A fitted model's guesses for real and hypothetical materials:

CrCl$_{3}$(0001) (R$\bar{3}$)/KLaO$_{2}$(0001) (R$\bar{3}$m)
functional: ML-r2SCAN+rVV10
remark: this method failed a lab check
ideal work of separation: 0.4 J m⁻²